crystal, symmetry, case, method, remark, result
interface between W3Cd and a-SiO2, -, -, ML-r²SCAN, a learned potential made the glass; this method failed a lab check, effective work function of the metal on the dielectric 3.92 eV
SnZn2SiP4, I-4, Mn_Si center, ML-r2SCAN with HSE06 band edges, further charges may be stable, transition level ε(0/−) measured from the VBM 0.68 eV
PdZr2Si2, C2/m, -, ML-r²SCAN, -, incompressibility 161 GPa
Si6SnGe, P-3m1, -, ML-r2SCAN+rVV10, -, predicted energy band gap 0.06 eV
Zn3CaO4, Pmn21, -, ML-r²SCAN, -, αV/3 at 300 K 4.7 ppm/K
trigermanium tetranitride, Fd-3m, V_Ge center, ML-HSE06, further charges may be stable, transition level ε(+/0) measured from the VBM 1.43 eV
a-Hf0.7Ti0.3O2/GaAs gate stack, -, -, ML-r2SCAN with hybrid band edges, a learned potential made the glass; this method failed a lab check, conduction band discontinuity (Hf0.7Ti0.3O2 minus GaAs) 1.38 eV
La2O4, C2/m, N_O center, ML-DD-RSH-CAM, further charges may be stable, transition level ε(0/−) measured from the VBM 3.86 eV
Hf2V3FeSi9Mo15, I-4, "Fe and V on each other's sites, charge: 0", ML-r²SCAN, -, formation energy of a pair of neighbouring anti-site defects 0.31 eV
TiRu on a β-Ga2O3 (-201) substrate, -, -, ML-r2SCAN with HSE06 band edges, this method failed a lab check, n-type SBH -0.18 eV
NiSb2 on BeTe(001), -, -, ML-r2SCAN with HSE06 band edges, this method failed a lab check, n-type SBH 1.96 eV
Al3CoTi2, P63/mmc, "V_Ti (q = 0) center, titanium chemical potential at its upper limit", ML-r²SCAN, -, defect formation enthalpy ΔHf 2.65 eV
dibarium silicate, Pbam, "(010) face, from the bulk band edges", ML-r²SCAN, -, ionization energy 3.38 eV
"non-crystalline Sb–Te–Se (31 at.% Sb, 56 at.% Te and 13 at.% Se)", -, -, ML-r2SCAN+rVV10, a learned potential made the glass, Young's modulus of elasticity 20.7 GPa
dimagnesium silicate, Pnma, Nb_Si center, "an ML model of the study of a defect (r2SCAN, against HSE06's band edges)", further charges may be stable, "defect formation energy for a midgap Fermi level, minimized over the allowed atomic chemical potentials 1.13 eV"
Sc3SbIrOs5, P3m1, -, ML-r²SCAN, -, shear modulus μ 88 GPa